Surrogate-model predictions

| Crystal | Theory | Interface separation energy [J m-2] |
|---|---|---|
| Au(111) on top of Mo2B(001) | ML-r2SCAN+rVV10 | 3.6 |
| TaO2(110) on top of Gd2BiO2(101) | ML-r2SCAN+rVV10 | 2.3 |